Every entry in this file is a machine-learned estimate of what the listed functional would return, not a calculated or measured result. Some random noise has been added.

Here the dopant segregation energy (positive if the dopant prefers the semiconductor interior to every interface site) for one Au atom in an interstitial position at the boundary between SiGe3(001) and a film of amorphous Hf0.7Ga0.3O1.85 (remark: an idealized interface; a learned potential made the glass) is given by ML-estimated r2SCAN meta-GGA as about -1.0 eV.
Next is the complex formed by Si-site Bi and Si-site O (Bi_Si–O_Si) in zinc-blende Si0.5Ge0.5 (No. 216, ordered arrangement of the alloy atoms), where ML-estimated HSE06 hybrid DFT puts the binding energy (positive if they attract) (between neutral defects) at 0.96 eV.
If you need the Eb (neutral pair from neutral constituents, > 0 is attractive) for Ag in an interstitial position next to Ni in an interstitial position in zinc-blende SiGe (F-43m, ordered arrangement of the alloy atoms), ML-estimated HSE06 hybrid DFT gives about 0.7 eV.
Using ML-estimated r2SCAN meta-GGA, we find that the bulk-to-interface segregation energy for the Ta2Si (CuAl2 type)/SiGe(100) interface with one Hf atom in an interstitial position (remark: an idealized interface) is -3.3 eV.
The short answer is that the ML-estimated r2SCAN+rVV10 relaxed work of separation for CuAu(101) deposited over 1.9 atoms of P per square nanometre on Nb2C(01-11) (anti-CdI2 structure) (remark: this method has passed no lab check, and failed one on pairs that react) is 2.5 J/m2.
System: the CoAl(110)/TiSi2(111) (C54 structure) boundary decorated with 4.5e14 Cr atoms per square centimetre (remark: this method has passed no lab check, and failed one on pairs that react); functional: ML-estimated r2SCAN+rVV10; relaxed separation work (lower of the values for leaving the impurity on the film or on the substrate): 3.5 J/m2.
For B on a host lattice site sitting between the VGe2 film and the Ge(110) surface (remark: an idealized interface), the interfacial segregation energy (energy at the preferred interface site, taking the semiconductor interior as zero) expected from ML-estimated r2SCAN meta-GGA is -0.4 eV.
For a system consisting of the Naᵢ-S_O complex in tetragonal stannous oxide, the ML-estimated HSE06 hybrid DFT binding energy E_b for neutral pair from neutral constituents (energy released on pairing) is 0.4 eV.
The ML-estimated r2SCAN meta-GGA value of the relaxed adhesion energy (work per area to split the interface, minimized over which surface keeps the impurity) for the Sb(0001)/B-terminated ZrB2(0001) (aluminium diboride structure) interface with 2.9 atoms of O per square nanometre (remark: not checked against measurements) is 0.40 J/m2.
With the ML-estimated HSE06 hybrid DFT functional, the complex binding energy (> 0 is attractive) for neutral defects for Ru on La's site next to interstitial Cu in hexagonal La2O3 (P-3m1) works out to 2.6 eV.
For an interstitial Ag atom at the Si(100) face beneath a layer of amorphous Ga2O3 (remark: an idealized interface; a learned potential made the glass), the dopant segregation energy (positive if the dopant prefers the semiconductor interior to every interface site) at the ML-estimated r2SCAN meta-GGA level of theory is about -2.18 eV.
ML-estimated HSE06 hybrid DFT puts the binding energy (positive if they attract) (between neutral defects) for the Ca_{Y}–V_{O} complex in cubic Y2O3 (Ia-3) at 4.67 eV.
[ML-estimated HSE06 hybrid DFT] The pairing energy (neutral pair from neutral constituents, positive means attraction) for a defect pair of F at an interstitial site and F at a substitutional site (F$_\text{i}$–F$_\text{Si}$) in diamond cubic Si (No. 227) is 2.69 eV.
Estimated binding energy E$_b$ (neutral pair from neutral constituents, positive if bound) for a nitrogen–manganese defect pair (N$_\text{O}$–Mn$_\text{Sn}$) in α-tin(II) oxide (No. 129) (ML-estimated HSE06 hybrid DFT): 1.0 eV.
The ML-estimated HSE06 hybrid DFT functional places the pairwise binding energy for an added Ru atom on top of the layer next to S at a site normally held by Se in ML WSe2 (remark: all defects neutral) at 0.6 eV.
In the case of Zn occupying one Mo site adjacent to a single Bi atom replacing S in ML MoS2, the pair stabilization energy (energy saved by combining two neutral defects into a neutral complex) from ML-estimated HSE06 hybrid DFT is 1.1 eV.
The ML-estimated HSE06 hybrid DFT result for the E_bind (positive = bound) for neutral defects of a bromine–aluminum defect pair (Br_O–Al_i) in ferroelectric orthorhombic hafnium dioxide is -1.1 eV.
